NbTiMn    ML-estimated shear modulus    60 GPa
Zr2Sb3    ML-estimated Vickers hardness    6.9 gigapascals